None of the values below was calculated or measured; each is a machine-learned estimate of what the named method would yield. Some random noise has been added.

The ML-predicted HSE06 number for the total binding energy (neutral cluster relative to all its separate neutral parts, positive if bound) of the vacancy-centred Al2SnV cluster in germanium is 1.5 eV.
In the ML-predicted HSE06 description of SiGe (F-43m) containing the Na_i defect and Ta occupying one Si site as nearest neighbours, the pair stabilization energy (energy saved by combining two neutral defects into a neutral complex) is 0.2 eV.
We report the ML-predicted HSE06 pair binding energy (neutral charge states, negative if unbound) for silicon with Al at an interstitial site sitting right next to a single Zr atom replacing Si as 1.5 eV.
If you need the total binding energy for the vacancy-centred As2Se2V cluster in germanium (remark: all defects neutral), ML-predicted HSE06 gives about 7.6 eV.
If ML-predicted HSE06 is used for the defect in Ge made by adding the Zn interstitial to the vacancy-dopant cluster Te3V, the resulting incremental binding energy (separate cluster and interstitial minus the combined complex, all neutral) is about 2.22 eV.
For Mg substituting for Ge as a nearest neighbour of a single Si vacancy in SiGe, ordered as zinc blende (the real alloy is random) (remark: all defects neutral), the ML-predicted HSE06 pair binding energy is 2.6 eV.
Applied to one Au atom in an interstitial position immediately neighbouring Ti on the Ge sublattice in Ge, ML-predicted HSE06 gives the pair dissociation energy (energy needed to split the neutral pair into isolated neutral defects) as about 2.2 eV.
ML-predicted HSE06 predicts the pair binding energy (energy of the isolated neutral defects minus that of the neutral pair) for the 1NN complex of a single Cl interstitial with the O interstitial in Si to be 0.5 eV.
Method: ML-predicted HSE06; property: sequential binding energy (energy with which the preformed neutral cluster holds one further neutral interstitial); structure: the F interstitial trapped by a vacancy with three Mg on neighbouring lattice sites in Ge (Fd-3m); value: 3.9 eV.
The ML-predicted HSE06 prediction for the trapping energy (energy released when the neutral cluster binds one more neutral interstitial) of the defect in Si (Fd-3m) made by adding one Cr atom in an interstitial position to a vacancy with one P on neighbouring lattice sites is about 3.35 eV.
Within ML-predicted HSE06, the pairing energy (isolated neutral defects minus neutral pair, positive if bound) for a pair of adjacent defects in Ge comprising Mo on a host lattice site and the F_i defect comes to about 1.6 eV.
As for the 1NN complex of the N-on-Ge substitution with one Al atom in place of a host Ge atom in SiGe, the neutral complex binding energy with ML-predicted HSE06 comes out at about 1.31 eV.
According to ML-predicted HSE06, the sequential binding energy (energy with which the preformed neutral cluster holds one further neutral interstitial) for the defect in Ge made by adding one Co atom in an interstitial position to a complex of one vacancy and one Be on adjoining lattice sites equals about 3.2 eV.
Evaluating the binding energy of the added interstitial for a vacant site bordered by four Be in substitutional positions in Ge (Fd-3m) after capturing the Zr interstitial (remark: all defects neutral) with ML-predicted HSE06 gives 2.4 eV.
